Machine-learning estimates, not calculations

## baddeleyite-type HfO2, N at an interstitial site with the Cu_i defect as its nearest neighbour
ML-predicted HSE06 results
binding energy (positive if they attract) (Fermi level at the host's own trapped hole's level): -1.42 eV